Surrogate-model predictions

cubic YH2(111)/tetragonal AgTcO4(101)
functional: ML-predicted r2SCAN+rVV10
remark: this method failed a lab check: work of separation
ideal work of separation (W_sep): 3.05 J m⁻²

trigonal Co2AlSi2(0001)/marcasite-type OsSb2(010)
functional: ML-predicted r2SCAN+rVV10
remark: this method failed a lab check: work of separation
ideal work of separation (W_sep): 1.81 J m⁻²

Cu(111) deposited on Sr-terminated SrZrO3(010)
functional: ML-predicted r2SCAN+rVV10
remark: this method failed a lab check: a work of adhesion's change between two substrates
separation work: 1.17 J m⁻²

cubic TbHg(110)/orthorhombic Rb2ZnCl4(010)
functional: ML-predicted r2SCAN+rVV10
remark: this method failed a lab check: work of separation
ideal work of separation (W_sep): 0.69 J m⁻²

AlB2-type ThNi2(10-11)/tetragonal HfH2(112)
functional: ML-predicted r2SCAN+rVV10
ideal work of separation (W_sep): 2.44 J m⁻²

cubic Fe(100)/orthorhombic Ta5B6(010)
functional: ML-predicted r2SCAN+rVV10
ideal work of separation (W_sep): 5.34 J m⁻²

I4/mcm Ta2Ni(101) on I4/mcm CuAl2(101)
functional: ML-predicted r2SCAN+rVV10
ideal work of separation (W_sep): 4.8 J m⁻²

rhombohedral NaHoS2(10-14)/cubic CuCl(110)
functional: ML-predicted r2SCAN+rVV10
ideal work of separation (W_sep): 0.68 J m⁻²